# Neural-network predictions for possibly hypothetical materials

ML-r²SCAN run on Pt7Ga2Au in I4/mmm finished: minimum unscreened plasma frequency = 3.9 eV
ML-r²SCAN run on TiSn2TePd28 in P-3m1, trigonal finished: minimum unscreened plasma frequency = 2.7 eV
ML-r²SCAN run on Mg2PtAu in P4/mmm, tetragonal finished: minimum unscreened plasma frequency = 6.9 eV
ML-r²SCAN run on LaNb2ZnNi in P6_3mc, hexagonal finished: minimum unscreened plasma frequency = 2.4 eV